Al0.9375Ga0.0625As/In0.0625Ga0.9375As, coherently strained to (001)-oriented InP by ML-HSE06 + SOC (remark: this method failed a lab check) => conduction band offset (In0.0625Ga0.9375As relative to Al0.9375Ga0.0625As) -0.5 eV
Al0.5Ga0.5P/Al0.3125Ga0.6875P, coherently strained to (001)-oriented AlAs0.9375Sb0.0625 by ML-HSE06 + SOC (remark: this method failed a lab check) => conduction band offset (Al0.3125Ga0.6875P relative to Al0.5Ga0.5P) 0.1 eV